Estimated by a model fitted to DFT

cubic Th3P4(110) covered by cubic TmAu(110) by estimated r²SCAN+rVV10 (remark: this method failed a lab check: work of separation) => work of separation 1.9 J/m²
Fm-3m Xe(111) on R-3m Bi2GeTe4(0001) by estimated r²SCAN+rVV10 => work of separation 0.18 J/m²
cubic GaP(110) covered by cubic BP(110) by estimated r²SCAN+rVV10 => work of separation 1.68 J/m²
trigonal Ta2N(0001) covered by cubic Na(110) by estimated r²SCAN+rVV10 => work of separation 1.66 J/m²
SiO2(100) [P41212] covered by cubic LaPb3(110) by estimated r²SCAN+rVV10 (remark: this method failed a lab check: work of separation) => work of separation 2.46 J/m²
R-3c Cr2O3(01-12) on 4H SiC(11-20) by estimated r²SCAN+rVV10 => work of separation 3.6 J/m²
cubic LiCl(100) covered by orthorhombic RuP2(010) by estimated r²SCAN+rVV10 => work of separation 0.29 J/m²
P4/nmm HfSiS(001) on I4/mcm Nb5Si3(110) by estimated r²SCAN+rVV10 => work of separation 2.19 J/m²
Cmcm TiSi2(010) on Fd-3m MgCu2(100) by estimated r²SCAN+rVV10 => work of separation 3.21 J/m²
tetragonal CuAlS2(101) covered by cubic Li(110) by estimated r²SCAN+rVV10 (remark: this method failed a lab check: work of separation) => work of separation 1.44 J/m²
Pm-3m VIr3(100) on I-4 ZnAl2Te4(100) by estimated r²SCAN+rVV10 (remark: this method failed a lab check: work of separation) => work of separation 2.49 J/m²
tetragonal CuInS2(110) covered by monoclinic Cu2SnS3(010) by estimated r²SCAN+rVV10 => work of separation 1.33 J/m²